ML-r²SCAN predicts that a (10-11)-oriented SrIn2SnO6 surface (space group R-3, #148) has a direction-averaged surface stress (tensile positive) of 0.6 N/m.